Surrogate-model predictions

rock-salt MgO, interstitial Fe beside the O vacancy | ML-HSE06 | complex binding energy with E_F at the valence band's top: -2.11 eV
3C-SiC in F-43m, S on C's site next to interstitial Ni | ML-predicted HSE06 | binding energy (attraction positive) for S_C(+2) + Ni_i(0) → S_C–Ni_i(+2): -0.03 eV
diamond cubic Si, interstitial C atom in the first coordination shell of Ti at a site normally held by Si | ML-estimated HSE06 | defect-pair binding energy for Ti_Si(0) + C_i(+1) → Ti_Si–C_i(+1): 0.7 eV
diamond (C), first-neighbour pair formed by Mg substituting for C and one Mn atom in an interstitial position | estimated HSE06 | neutral-state association energy: 6.69 eV
polar orthorhombic HfO2, one Se atom in place of a host O atom as a nearest neighbour of Y substituting for Hf | surrogate HSE06 | binding energy with pair and constituents neutral: 1.31 eV
Hf0.5Zr0.5O2 in hafnia's polar orthorhombic form, with Hf and Zr in alternate (001) planes, C_O-Co_i complex | ML-predicted HSE06 | binding energy associated with C_O(-2) + Co_i(0) → C_O–Co_i(-2): 0.54 eV
anatase TiO2, Ca_Ti-Y_Ti complex | ML-HSE06 | Fermi-level-dependent binding energy at mid-gap: -0.23 eV
wurtzite ZnO, Ga_O-Si_O complex | estimated HSE06 | pair binding energy at total charge -1: 0.93 eV
alpha-quartz SiO2 in P3221, Li occupying one Si site and As substituting for Si on neighbouring sites | ML-HSE06 | binding energy (positive if they attract) (As_Si(+1) + Li_Si(-3) → As_Si–Li_Si(-2)): 3.5 eV
wurtzite AlN, As_N-Li_Al complex | ML-HSE06 | binding energy (positive if they attract) (As_N(0) + Li_Al(-1) → As_N–Li_Al(-1)): 1.8 eV
monoclinic ZrO2 in P21/c, As_O-Ge_Zr pair | estimated HSE06 | complex binding energy, As_O(-1) + Ge_Zr(0) → As_O–Ge_Zr(-1): 1.47 eV
zinc-blende ZnSe in F-43m, Cl on Se's site next to interstitial Cu | estimated HSE06 | neutral binding energy: 0.96 eV
germanium, N-on-Ge substitution adjacent to a single Li interstitial | surrogate HSE06 | binding energy (attraction positive) for N_Ge(-1) + Li_i(+1) → N_Ge–Li_i(0): 0.98 eV
cubic BAs in F-43m, Ag on the B sublattice next to Lu occupying one B site | surrogate HSE06 | association energy for Ag_B(+1) + Lu_B(0) → Ag_B–Lu_B(+1): 0.37 eV
zinc-blende GaP, S substituting for P beside an Al atom occupying a Ga site | ML-estimated HSE06 | binding energy (Fermi level at mid-gap): 0.07 eV
rutile GeO2 in P42/mnm, C_Ge-Sn_Ge pair | surrogate HSE06 | binding energy of the 0 complex: 0.28 eV
wurtzite GaN in P63mc, antimony substituting for gallium beside a Cd_Ga substitution | ML-estimated HSE06 | complex binding energy with E_F at the conduction band's bottom: 0.92 eV
α-Al2O3 in R-3c, Fe at a site normally held by Al with a single Y atom replacing Al as its nearest neighbour | ML-HSE06 | association energy for Fe_Al(-2) + Y_Al(0) → Fe_Al–Y_Al(-2): 0.42 eV
β-Ga2O3, Y at a site normally held by Ga and S on the O sublattice side by side | ML-estimated HSE06 | defect-pair binding energy for S_O(+4) + Y_Ga(0) → S_O–Y_Ga(+4): 0.05 eV
bixbyite Y2O3, N on O's site next to Zn on Y's site | surrogate HSE06 | binding energy with pair and constituents neutral: 1.87 eV
zinc-blende ZnTe, Be_Zn-Cl_Te pair | ML-HSE06 | association energy for Be_Zn(0) + Cl_Te(+1) → Be_Zn–Cl_Te(+1): 0.15 eV
β-Si3N4, extra, interstitial chromium atom beside aluminum in place of one silicon atom | estimated HSE06 | fixed-charge binding energy for Al_Si(-1) + Cr_i(+2) → Al_Si–Cr_i(+1): 1.65 eV
rutile SnO2 in P42/mnm, extra, interstitial iron atom beside a Zn_Sn substitution | ML-predicted HSE06 | binding energy (positive if they attract) (between neutral defects): 5.15 eV
α-SnO, Li_Sn-P_O complex | surrogate HSE06 | energy released by the reaction Li_Sn(-1) + P_O(-1) + 3 h⁺ → Li_Sn–P_O(+1): 1.06 eV
HfSiO4 in I41/amd, Hf monovacancy with a single Ge atom replacing Hf as its nearest neighbour | ML-estimated HSE06 | defect-pair binding energy for Ge_Hf(0) + v_Hf(+1) → Ge_Hf–v_Hf(+1): 0.44 eV
zinc-blende GaAs in F-43m, complex of a F atom occupying an As site and Na replacing a Ga atom | ML-HSE06 | binding energy for F_As(0) + Na_Ga(-2) → F_As–Na_Ga(-2): 1.63 eV
hexagonal La2O3 in P-3m1, Ga at a site normally held by La and interstitial Cr on neighbouring sites | ML-HSE06 | energy lowering upon pairing, Ga_La(0) + Cr_i(+2) → Ga_La–Cr_i(+2): 0.92 eV
c-In2O3, O_i interstitial beside a potassium interstitial | ML-predicted HSE06 | binding energy (positive if they attract) (Fermi level at the host's own trapped hole's level): -0.71 eV
2H-WSe2 in P63/mmc, Be_W-Si_W complex | ML-predicted HSE06 | charge-conserving binding energy for Be_W(-2) + Si_W(-1) → Be_W–Si_W(-3): -0.35 eV
zinc-blende SiGe in F-43m, selenium atom occupying a germanium site beside substitutional antimony on the germanium sublattice, an ordered alloy | ML-estimated HSE06 | binding energy of the neutral pair: 0.28 eV
InGaZnO4 in P2/m, Lu_Ga-V_Zn pair, an ordered alloy | ML-estimated HSE06 | binding energy (positive if they attract) (Lu_Ga(0) + v_Zn(+1) → Lu_Ga–v_Zn(+1)): 0.41 eV
Si2N2O in Cmc21, As_Si substitution paired with F at a N site | ML-estimated HSE06 | binding energy associated with As_Si(+1) + F_N(+2) → As_Si–F_N(+3): -1.64 eV